NiCoLi$_2$O$_4$ [P4/mmm, #123] by ML-r2SCAN+U → m$_e$* (∥ ab) 1.53 m_e